A fitted model's guesses for real and hypothetical materials.

1. Pa3PN4 (#166): ML-r²SCAN bulk elastic modulus 198 GPa
2. BeTe(110)/Hf2Si interface: ML-r²SCAN interfacial energy σ 1.02 J/m^2
3. Al20V2Gd (#227): ML-r²SCAN estimated E_g 0.00 eV
4. ThC (111) surface (#63): ML-r²SCAN work function φ 2.67 eV